Estimates, from a fitted model

# ML-estimated volume per atom [Å³/atom]; ML-estimated total thermal conductivity [W/(m K)]; ML-estimated Debye temperature [kelvin]; ML-estimated Youngs modulus [gigapascals]; ML-estimated bulk modulus [GPa]
AlH₅C₅I₃N | 18.7 1.89 164 13.3 9
ReH8C6Cl2NO4 | 12.1 1.95 233 16.5 12
Ga₂NaP₅O₁₆ | 12.5 3.03 498 88 55
Co₄Pr₈Ba₅O₂₁ | 15.2 1.72 341 138 110
ZnGa₂Mn | 15.5 19.0 361 145 90
RbHo2Na3Te5 (Cmcm) | 34 0.82 170 36.4 25
BeLa₂O₄ | 13.2 3.04 422 164 130
Li₂₃Tm₆ | 24 28.7 205 14.4 17
As₆Ba₄O₁₃ | 18.4 1.88 251 48.2 33
GaCoNaF₆ | 12.4 2.57 414 75 62
GdGaBa₃S₆ (R-3c, No. 167) | 26 0.83 241 66 51
SbP3Se4Cl6 (P21/m) | 27 0.97 159 18.7 15
TlZn | 22 44.0 105 18.7 43
CsTi2H9 | 11.4 3.44 316 37.8 23
Ba2Ti(PS4)2 | 25 0.91 230 39.3 30
SnNbF₆ | 15.2 1.04 227 35.1 24
Ba₃Ta₂Zn₀.₉₂Cd₀.₀₈O₉ | 13.8 2.34 348 178 140
Na₂SiHgS₄ (Pc, No. 7) | 23 0.81 210 31.1 34
Mo₃Cr₂Ca₃As₂O₂₀ | 13.2 2.05 381 87 75
K2CdMo2O8 | 17.3 1.57 265 40.5 32
SbO₂C₆Se₄N₂Cl₄ | 22 1.32 156 12.6 10
Mg₇K₄P₆O₂₄ | 12.6 2.53 555 103 66
H₄C₇SeCl₂O₂ | 13.2 1.92 228 15.3 12
Cl₆CrNOV | 23 1.09 194 19.9 13